crystal & space group & method & Debye temperature θ$_{D}$ [K] \\
\hline
La5CdSe4 & I4/m & ML-r2SCAN+rVV10 & 244 \\